La2MgO4 in P4_2/mbc by ML-DFT-r2SCAN -> εs 24.8